Machine-learning estimates, not calculations

crystal  space group  system  method  result
rutile TiO2  -  interstitial Na and Fe at an interstitial site on neighbouring sites  estimated HSE06  E_B (neutral) 0.09 eV
3C-SiC  -  interstitial F atom next to one Cl atom in place of a host C atom  ML-predicted HSE06  association energy for Cl_C(+3) + F_i(-1) → Cl_C–F_i(+2) 2.05 eV
monoclinic ZrO2  P21/c  1NN complex of a single H interstitial with substitutional C on the Zr site  surrogate HSE06  binding energy associated with C_Zr(0) + H_i(-1) → C_Zr–H_i(-1) 2.76 eV
bulk 2H-MoS2  -  sodium interstitial beside interstitial hydrogen  estimated HSE06  complex binding energy, H_i(-1) + Na_i(+1) → H_i–Na_i(0) 0.83 eV
bixbyite In2O3  Ia-3  Hf on In's site next to P on O's site  ML-predicted HSE06  energy gain upon Hf_In(+1) + P_O(+3) → Hf_In–P_O(+4) -1.17 eV
zinc-blende ZnSe  -  Ga on Zn's site next to a vacancy of Zn  ML-estimated HSE06  binding energy (positive if they attract) (Fermi level at the conduction band's bottom) 0.87 eV
crystalline InGaZnO4, with Ga and Zn ordered in rows  -  As_In substitution next to Mg on the Ga site  ML-HSE06  pair binding energy at total charge +1 0.76 eV
In0.5Ga0.5As, with In and Ga in alternate (001) planes (the real alloy is mostly random)  -  1NN complex of one Ba atom in place of a host In atom with the Zn-on-In substitution  estimated HSE06  Fermi-level-dependent binding energy at mid-gap -0.01 eV
β-Ga2O3  -  substitutional Ti on the Ga site and substitutional Sr on the Ga site side by side  ML-HSE06  binding energy (positive if they attract) (Fermi level at mid-gap) 0.67 eV
zinc-blende AlAs  -  C on Al's site next to Ni on Al's site  ML-estimated HSE06  binding energy (positive if they attract) (Fermi level at mid-gap) 0.51 eV
α-Al2O3  -  complex of Cd replacing an Al atom and Li in place of one Al atom  ML-predicted HSE06  stabilization energy of the pair in Cd_Al(-1) + Li_Al(-1) → Cd_Al–Li_Al(-2) 0.01 eV
wurtzite AlN  -  one Cr atom in an interstitial position immediately neighbouring one As atom in place of a host N atom  ML-HSE06  binding energy (attraction positive) for As_N(0) + Cr_i(+2) → As_N–Cr_i(+2) 0.7 eV
monoclinic HfO2  -  Cr at an interstitial site paired with C on the O sublattice at nearest-neighbour distance  ML-estimated HSE06  binding energy for C_O(+1) + Cr_i(+1) → C_O–Cr_i(+2) 1.93 eV
tetragonal SrTiO3  -  N on O's site next to interstitial Ni  estimated HSE06  pair binding energy for a Fermi level at the host's own trapped hole's level -0.59 eV
diamond cubic Si  Fd-3m  complex of Au replacing a Si atom and Sn replacing a Si atom  surrogate HSE06  binding energy (positive if they attract) (Au_Si(+1) + Sn_Si(0) → Au_Si–Sn_Si(+1)) 0.29 eV
zinc-blende BAs  -  nearest-neighbour configuration of one Fe atom in place of a host B atom and the As vacancy  estimated HSE06  energy lowering upon pairing, Fe_B(+1) + v_As(0) → Fe_B–v_As(+1) 2.15 eV
zinc-blende SiGe  F-43m  complex of the Mg_Ge substitutional defect and Ga on the Si sublattice at nearest-neighbour separation, an ordered alloy  surrogate HSE06  complex binding energy for total charge 0 0.64 eV
Ge-I  -  Cd-on-Ge substitution and a single C interstitial side by side  ML-predicted HSE06  binding energy in the neutral charge state 1.47 eV
cubic GaAs  -  Be at a Ga site paired with a C atom at an interstitial site  ML-HSE06  defect-pair binding energy for Be_Ga(-1) + C_i(+2) → Be_Ga–C_i(+1) 1.38 eV
wurtzite GaN  P63mc  extra, interstitial Fe atom beside Ca in place of one Ga atom  ML-estimated HSE06  association energy for Ca_Ga(-1) + Fe_i(+2) → Ca_Ga–Fe_i(+1) 1.47 eV
zinc-blende CdTe  F-43m  N_i defect paired with the Te_i defect at nearest-neighbour distance  estimated HSE06  binding energy (positive if they attract) (N_i(0) + Te_i(0) → N_i–Te_i(0)) 0.56 eV
hafnon, HfSiO4  -  one Mn atom in place of a host Hf atom immediately neighbouring the Al_Hf substitutional defect  ML-estimated HSE06  binding energy of the -4 complex -0.74 eV
wurtzite ZnO  -  N on O's site next to Ta on Zn's site  estimated HSE06  binding energy of the +1 complex 1.64 eV
2H-WSe2  -  complex of Ta substituting for W and Nb at a site normally held by W at nearest-neighbour separation  ML-predicted HSE06  binding energy (positive if they attract) (Fermi level at mid-gap) -0.6 eV